{"compound": "monoclinic KZrSe5", "space_group": "P2_1/c, No. 14", "system": "(1 0 1) face", "method": "ML-r2SCAN", "surface energy [J/m²]": 0.18}
{"compound": "monoclinic La3Al2AgGe2O12", "space_group": "C2/c, No. 15", "system": "(3 1 0) face", "method": "ML-r2SCAN", "surface energy [J/m²]": 1.20}